Estimates for ideal, clean interfaces

{"formula": "Pt(111) coating on MgB2(10−11)", "xc": "ML-estimated r2SCAN+rVV10", "remark": "this method has passed no lab check, and failed one on pairs that react", "interfacial cleavage energy [J/m²]": 3.9}
{"formula": "P-6m2 LiPd(0001) on I4/mcm W2B(001)", "xc": "ML-estimated r2SCAN+rVV10", "work of separation (WoS) [J/m²]": 4.3}
{"formula": "Pa(110)/NbSb2(10-1) interface", "xc": "ML-estimated r2SCAN+rVV10", "work of separation (WoS) [J/m²]": 2.46}
{"formula": "Y4C5(110)/Pb(100) interface", "xc": "ML-estimated r2SCAN+rVV10", "work of separation (WoS) [J/m²]": 1.37}
{"formula": "SrRuO3(010)/Rh(110) interface", "xc": "ML-estimated r2SCAN+rVV10", "work of separation (WoS) [J/m²]": 3.19}
{"formula": "La(001) coating on ZrN(110)", "xc": "ML-estimated r2SCAN+rVV10", "remark": "this method has passed no lab check, and failed one on pairs that react", "interfacial cleavage energy [J/m²]": 2.85}
{"formula": "Cu(001) coating on ScN(001)", "xc": "ML-estimated r2SCAN+rVV10", "remark": "this method failed its lab check", "interfacial cleavage energy [J/m²]": 1.58}
{"formula": "Pd(001) coating on Ta-ended Ta2B(001)", "xc": "ML-estimated r2SCAN+rVV10", "remark": "this method has passed no lab check, and failed one on pairs that react", "interfacial cleavage energy [J/m²]": 5.52}
{"formula": "Pb3O4(110)/cubic ZrO2(111) interface", "xc": "ML-estimated r2SCAN+rVV10", "work of separation (WoS) [J/m²]": 0.62}
{"formula": "PtTe2(0001)/Mn2Au(001) interface", "xc": "ML-estimated r2SCAN+rVV10", "work of separation (WoS) [J/m²]": 1.62}
{"formula": "Hf(0001) on MoO2(−101) (tugarinovite structure)", "xc": "ML-estimated r2SCAN+rVV10", "remark": "this method has passed no lab check, and failed one on pairs that react", "interfacial cleavage energy [J/m²]": 4.05}
{"formula": "TiSi2(010) (Cmcm)/BaBiO3(010) interface", "xc": "ML-estimated r2SCAN+rVV10", "remark": "this method failed a lab check: work of separation", "work of separation (WoS) [J/m²]": 3.52}
{"formula": "Ti3InN(100)/Sr2Ta2O7(010) interface", "xc": "ML-estimated r2SCAN+rVV10", "remark": "this method failed a lab check: work of separation", "work of separation (WoS) [J/m²]": 1.5}
{"formula": "LiZn(100)/CaMg2N2(0001) interface", "xc": "ML-estimated r2SCAN+rVV10", "remark": "this method failed a lab check: work of separation", "work of separation (WoS) [J/m²]": 1.09}
{"formula": "R-3m CuRhO2(10-14) on I41/amd HfSiO4(100)", "xc": "ML-estimated r2SCAN+rVV10", "work of separation (WoS) [J/m²]": 0.65}
{"formula": "RbTmO2(0001)/InN(10-10) interface", "xc": "ML-estimated r2SCAN+rVV10", "work of separation (WoS) [J/m²]": 0.68}